| crystal | symmetry | system | theory | remark | result |
|---|---|---|---|---|---|
| FeBeK3SiSe6 | #12 | evaluated at temperature T = 300 K | ML-r2SCAN+rVV10 | - | isotopically pure lattice thermal conductivity 0.64 W/(m K) |
| In3SbSe3 | #8 | I substituting for Se | ML-r2SCAN+rVV10 with HSE06 band edges | further charges may be stable | transition level above valence band (+1/0) 0.75 eV |
| Li3SbO4 | #13 | - | ML-r2SCAN | - | hole mass 3.6 m_e |
| Ta2Ga2Cu3CaO12 | #6 | - | ML-r2SCANh | - | energy of formation -2.22 eV per atom |
| NiPt/a-HfO2, with 2 O/nm² at the interface | - | - | ML-r2SCAN | a learned potential made the glass; this method failed a lab check | effective work function 5.20 eV |
| BiAu4Sb | #216 | neutral vacancy on the Bi sublattice, under bismuth-rich conditions | ML-r2SCAN | - | defect formation energy 0.48 eV |
| C6Br2F4 | #14 | - | ML-r2SCAN+rVV10 | without LO-TO splitting | top optical phonon 1679 cm⁻¹ |
| AlMnV6 | #38 | (144) surface plane | ML-r2SCAN | - | work function 4.35 eV |
| Cs3SbS3 | #198 | (100) surface plane | ML-r2SCAN+rVV10 | - | surface energy 0.26 J/m² |
| CuGa2O4 | Fd-3m | (311) surface | ML-r2SCAN | - | adsorption energy of H by r2SCAN -1.76 eV |
| W4In4Ta | #139 | (100) surface plane | ML-r2SCAN | - | surface energy 0.91 J/m² |
| Sr4AsSbO | #107 | evaluated at temperature T = 300 K | ML-r2SCAN | - | isotopically pure lattice thermal conductivity 1.78 W/(m K) |
| Pt(111)/WO3(010) (monoclinic tungsten trioxide structure) stack | - | - | ML-r2SCAN+rVV10 | this method failed a lab check | work of separation 0.52 J/m² |
| Co36Ga8Sm3Ce | #146 | - | ML-r2SCAN | 4f levels left out | estimated band gap 0.00 eV |
| LuNaPo2 | #166 | evaluated at temperature T = 300 K | ML-r2SCAN | - | isotopically pure lattice thermal conductivity 1.86 W/(m K) |
| CoErSi | #62 | - | ML-r2SCAN | - | energy of formation -0.71 eV per atom |
| Nb(111) on AgCoO2(0001) | - | - | ML-r2SCAN+rVV10 | this method failed a lab check | work of separation 3.55 J/m² |
| Pd2Si on β-Ga2O3(100) | - | - | ML-r2SCAN with HSE06 band edges | this method failed a lab check | electron barrier 0.53 eV |
| TiSi2(010) (Cmcm) on Pd7Se2(001) | - | - | ML-r2SCAN+rVV10 | this method failed a lab check | work of separation 3.54 J/m² |
| VRb3Te3Se | #11 | - | ML-r2SCAN | - | static permittivity 8.2 |
| Ag3Mn8Zn | P3m1 | - | ML-r2SCAN | - | bulk modulus 77 GPa |
| 23.5Ta2O5·43.2MgO·33.3HfO2 glass | - | - | ML-r2SCAN+rVV10 | a learned potential made the glass | formation energy -3.23 eV/atom |
| NbCrSe4 | #12 | - | ML-r2SCAN+rVV10 | - | estimated band gap 0.00 eV |
| Ga2Ag2SeS3 | #5 | Mg substituting for Ga | an ML model of the study of a defect (r2SCAN, against HSE06's band edges, with one trapped carrier's self-interaction removed) | further charges may be stable | defect's formation energy in mid-gap, under the growth that favours it 0.42 eV |